Machine-learning estimates, not calculations

cubic Ca(111)/trigonal HfTe$_{2}$(0001) junction / ML-predicted r2SCAN+rVV10 / separation work 1.64 J m⁻²